# Predictions of a model fitted to DFT for possibly hypothetical materials (not simulated directly)

According to ML-HSE06, S-site N (N_S) in DyCsS4 (space group P4/nbm, #125) (remark: further charges may be stable; 4f levels left out) has a transition level above valence band (0/-1) of 0.66 eV.
According to ML-HSE06, Te vacancy in Mg4Cd6TeSO8 (space group R3) (remark: further charges may be stable) has a transition level above valence band (0/-1) of 1.54 eV.
According to ML-r2SCAN with HSE06 band edges, a Sb monovacancy (V_Sb) in Ni3Zr3Sb4 (space group I-43d, #220) (remark: further charges may be stable) has a transition level above valence band (0/-1) of 0.54 eV.
At the ML-DD-RSH-CAM level, a F monovacancy (V_F) in strontium hexafluorogermanate (space group R-3m, #166) (remark: further charges may be stable) shows a transition level above valence band (0/-1) of 8.69 eV.
At the ML-HSE06 level, Co on Ti's site in TiSiO4 (space group F-43m) (remark: further charges may be stable) shows a transition level above valence band (0/-1) of 2.22 eV.
According to ML-HSE06, Mg-site Cr (Cr_Mg) in MgSrPF (space group P4/nmm, #129) (remark: further charges may be stable) has a transition level above valence band (0/-1) of 1.65 eV.
According to ML-DD-RSH-CAM, O-site N (N_O) in Y3TeO9Gd (space group Pmmm, #47) (remark: further charges may be stable) has a transition level above valence band (0/-1) of 3.17 eV.
At the ML-r2SCAN with HSE06 band edges level, Ti-site Al (Al_Ti) in Ti2Be3O7 (space group I4/mmm, #139) (remark: further charges may be stable) shows a transition level above valence band (0/-1) of 0.85 eV.
At the ML-HSE06 level, Si-site P (P_Si) in CdAg2SiTe4 (space group I-42m, #121) (remark: further charges may be stable) shows a transition level above valence band (0/-1) of 0.97 eV.
At the ML-r2SCAN with HSE06 band edges level, antisite Ga on the S sublattice (Ga_S) in Ga2Hg3S6 (space group R3, #146) (remark: further charges may be stable) shows a transition level above valence band (0/-1) of 1.51 eV.
At the ML-r2SCAN with HSE06 band edges level, O-site N (N_O) in lithium metaborate (space group I-42d, #122) (remark: further charges may be stable) shows a transition level above valence band (0/-1) of 3.58 eV.
At the ML-r2SCAN with HSE06 band edges level, an O monovacancy (V_O) in Fe8Li6C3O18 (space group P-31m, #162) (remark: further charges may be stable) shows a transition level above valence band (0/-1) of 2.27 eV.
According to ML-DD-RSH-CAM, antisite K on the Se sublattice (K_Se) in SnPt3K2Se6 (space group R-3m, #166) (remark: further charges may be stable) has a transition level above valence band (0/-1) of 1.24 eV.
At the ML-r2SCAN+rVV10 with HSE06 band edges level, Sb-site C (C_Sb) in Al2InSb3 (space group Cc, #9) (remark: further charges may be stable) shows a transition level above valence band (0/-1) of 0.02 eV.
At the ML-HSE06 level, O on F's site in ZnF2 (space group P42/mnm) (remark: further charges may be stable) shows a transition level above valence band (0/-1) of 3.22 eV.
According to ML-r2SCAN+rVV10 with HSE06 band edges, S on Cs's site in CsTlWS4 (space group P21/m) (remark: further charges may be stable) has a transition level above valence band (0/-1) of 1.10 eV.
According to ML-r2SCAN with HSE06 band edges, Ca-site La (La_Ca) in Al2Ca3Ge3O12 (space group Ia-3d, #230) (remark: further charges may be stable) has a transition level above valence band (0/-1) of 5.51 eV.
According to ML-HSE06, Si-site Al (Al_Si) in silica (space group P4_2/mnm, #136) (remark: further charges may be stable) has a transition level above valence band (0/-1) of 0.33 eV.
At the ML-HSE06 level, Te-site N (N_Te) in ZrGeTe4 (space group Cmc2_1, #36) (remark: further charges may be stable) shows a transition level above valence band (0/-1) of 0.05 eV.
According to ML-HSE06, Zn on Sc's site in CuScO2 (space group P63/mmc) (remark: further charges may be stable) has a transition level above valence band (0/-1) of 0.24 eV.
At the ML-HSE06 level, Se-site N (N_Se) in Zn3CdSe4 (space group P-43m, #215) (remark: further charges may be stable) shows a transition level above valence band (0/-1) of 0.11 eV.
According to ML-r2SCAN with HSE06 band edges, Hf-site Ca (Ca_Hf) in HfSrSi3O9 (space group P-6c2, #188) (remark: further charges may be stable) has a transition level above valence band (0/-1) of 1.31 eV.
At the ML-r2SCAN+rVV10 with HSE06 band edges level, C on S's site in Mo2Se3S (space group P3m1) (remark: further charges may be stable) shows a transition level above valence band (0/-1) of 0.48 eV.
At the ML-HSE06 level, Se-site Rh (Rh_Se) in Ga2Na2SeS2 (space group C2/m, #12) (remark: further charges may be stable) shows a transition level above valence band (0/-1) of 1.25 eV.